A fitted model's guesses for known or invented materials (not simulated directly).

Q: What does ML-HSE06 give for C$_3$H$_6$ClNO [P2$_1$/c]?
A: The estimated band gap E$_g$ is 6.05 eV.

Q: What does ML-HSE06 give for an O monovacancy (VO) in RbTaWO$_6$ [Pnma] (remark: further charges may be stable)?
A: The ε(0/-) − E$_v$ is 3.97 eV.